At the ML-HSE06 + spin-orbit coupling level, the junction between AlP and In0.0625Al0.9375As0.5625P0.4375 on GaAs(001) (remark: this method failed a lab check) shows a band offset CBM(In0.0625Al0.9375As0.5625P0.4375) − CBM(AlP) of 0.29 eV.

According to ML-DFT-r2SCAN, Zr5Al10Zn6In9 [Amm2, #38] has a Drude plasma frequency of 3.32 eV.

At the ML-HSE06 on a learned potential's paths level, C diffusion via vacancies in C10H9N3O4 [P-1, #2] (ion charge: 2, path: the easiest) shows a migration energy barrier of 0.99 eV.

At the ML-DFT-HSE06 level, V2ZnNi3P2O14 [P1, #1] shows an estimated electronic band gap of 3.70 eV.

According to ML-DFT-r2SCAN, Y9In3N2 [P4/mmm, #123] has a G-modulus of 49.0 GPa.

At the ML-DFT-r2SCAN level, Si(111) with a Zr3Cu4Si2 overlayer shows an interface energy of 0.51 J/m2.

At the ML-DFT-r2SCAN level, BaCaGe [Pnma, #62] (remark: without LO-TO splitting) shows a highest optical phonon frequency at Γ of 188 cm⁻¹.

At the ML-r²SCAN+rVV10 with HSE06 band edges level, a rhombohedral MgPdF6(01-12)/tetragonal SrO2(001) junction shows a band offset VBM(MgPdF6) − VBM(SrO2) of -2.61 eV.

At the ML-DFT-r2SCAN level, the (1 0 0) surface of Sb2(SO3)2(SO4) [C2/c, #15] shows an ionisation energy of 7.54 eV.

According to ML-DFT-r2SCAN, Ba2In4GaIr3 [P-4m2, #115] has a Drude plasma frequency of 3.63 eV.

According to ML-r²SCAN+rVV10, quasi-harmonic to first order, AlSi2AsTe6 [R3, #146] has an average linear CTE at 300 K (r2SCAN) of 10.9 ×10⁻⁶ K⁻¹.

According to ML-DFT-r2SCAN, LaPd8Sn2 [Immm, #71] has a Drude plasma frequency of 3.87 eV.